Estimates from a network trained on simulations (not simulated directly)

Ti3Pt3N (#227); ML-r2SCAN meta-GGA; ħω_p: 2.10 eV